These calculated values have been blurred a little, so none is exact

[approximate HSE] wurtzite gallium mononitride in P6₃mc, hexagonal, nearest-neighbor V(N)–C(Ga) pair (remark: C_Ga–v_N can rearrange into a lower defect): donor level (+/0) above E_v = 3.07 eV
[approximate HSE] diamond-cubic germanium, nearest-neighbor Si(Ge)–N(Ge) pair: donor level (+/0) above E_v = -0.21 eV
[approximate HSE] ferroelectric orthorhombic hafnium(IV) oxide, nearest-neighbor Y(Hf)–C(O) pair: E_b (isolated defects minus complex) for Fermi energy at mid-gap = 0.6 eV
[approximate HSE] zinc-blende AlAs in F-43m, Be on Al's site next to C on As's site (remark: Be_Al–C_As(0) may not be converged): E_b (isolated defects minus complex) for neutral defects = -0.55 eV